Estimates for ideal, clean interfaces

Within estimated r2SCAN+rVV10, a hexagonal molybdenum monocarbide (10-10)/orthorhombic YCuS₂ (001) stack (remark: this method failed a lab check: work of separation) is found to have a work of separation of 0.92 J/m².
Within estimated r2SCAN+rVV10, P-31c Ti3O(10-10) on P21 Te2O5(001) (remark: this method failed a lab check: work of separation) is found to have a work of separation of 6.2 J/m².
Within estimated r2SCAN+rVV10, a cubic Mo₃Ge (111)/cubic silver bromide (111) stack (remark: this method failed a lab check: work of separation) is found to have a work of separation of 2.31 J/m².
a C15 LuIr₂ (110)/cubic zirconia (110) stack was studied in estimated r2SCAN+rVV10 (remark: this method failed a lab check: work of separation), where its work of separation equals 1.98 J/m².
a hexagonal holmium (0001)/cubic dititanium carbide (110) stack was studied in estimated r2SCAN+rVV10, where its work of separation equals 3.63 J/m².
Within estimated r2SCAN+rVV10, a L12 NbRh₃ (100)/tetragonal Ba₂Nb₅O₉ (001) stack is found to have a work of separation of 2 J/m².
Within estimated r2SCAN+rVV10, Pmmn RuB2(100) on Pm-3m HfRu(111) is found to have a work of separation of 5.03 J/m².
Within estimated r2SCAN+rVV10, an orthorhombic titanium monosilicide (210)/hexagonal SrPd₅ (11-21) stack is found to have a work of separation of 3.13 J/m².
Within estimated r2SCAN+rVV10, a fcc platinum (100)/hexagonal copper scandium oxide (11-20) stack (remark: this method failed a lab check: work of separation) is found to have a work of separation of 1.71 J/m².
a cubic YbHg (111)/cubic lanthanum phosphide (100) stack was studied in estimated r2SCAN+rVV10 (remark: this method failed a lab check: work of separation), where its work of separation equals 1.32 J/m².
Within estimated r2SCAN+rVV10, copper (001) deposited on YB-terminated aluminium diboride-structured yttrium diboride (11−21) (remark: this method has passed no lab check, and failed one on pairs that react) is found to have a work of separation of 2.82 J/m².
a fcc copper (100)/cubic ruthenium disulfide (100) stack was studied in estimated r2SCAN+rVV10 (remark: this method failed a lab check: work of separation), where its work of separation equals 1.94 J/m².
an orthorhombic Bi₂GeO₅ (110)/rock-salt potassium fluoride (100) stack was studied in estimated r2SCAN+rVV10, where its work of separation equals 0.41 J/m².
Within estimated r2SCAN+rVV10, P63/mmc Ti2AlN(0001) on P6/mmm SrPd5(0001) is found to have a work of separation of 5.3 J/m².
a tetragonal zirconium monosulfide (001)/hafnium oxide (010) [Pbca] stack was studied in estimated r2SCAN+rVV10 (remark: this method failed a lab check: work of separation), where its work of separation equals 1.85 J/m².
Within estimated r2SCAN+rVV10, a cubic boron arsenide (110)/tetragonal BaAu₂O₄ (112) stack is found to have a work of separation of 3.01 J/m².